ML estimates for real and hypothetical materials

WPd₇(101) surface (I4/mmm)
functional: an ML model of the study of adsorption in HSE06+D4 (starting from r2SCAN's structures)
ΔE_ads of F (HSE06-D4): -1.02 eV